Surrogate-model predictions

Within ML-r2SCAN+rVV10, Sr(001) on MoO2(100) (tugarinovite structure) (remark: this method has passed no lab check, and failed one on pairs that react) is found to have a work of separation of 1.96 J/m².

P-421c Pd4Se(001) on Fm-3m CoSi2(110) was studied in ML-r2SCAN+rVV10, where its work of separation equals 3.85 J/m².

orthorhombic FeB (210)/fcc Cu (100) was studied in ML-r2SCAN+rVV10, where its work of separation equals 2.98 J/m².

CsCl-type HoHg (111)/rock-salt TbTe (100) was studied in ML-r2SCAN+rVV10, where its work of separation equals 1.43 J/m².

orthorhombic Cu2CdGeS4 (010)/tetragonal PtS (110) was studied in ML-r2SCAN+rVV10, where its work of separation equals 0.76 J/m².

tetragonal Sr2ZnN2 (110)/cubic RbF (100) was studied in ML-r2SCAN+rVV10, where its work of separation equals 0.41 J/m².

hexagonal ZnO (10-10)/rhombohedral NaNO3 (10-14) was studied in ML-r2SCAN+rVV10, where its work of separation equals 0.81 J/m².

orthorhombic RuB2 (001)/tetragonal NbAs (001) was studied in ML-r2SCAN+rVV10, where its work of separation equals 4.32 J/m².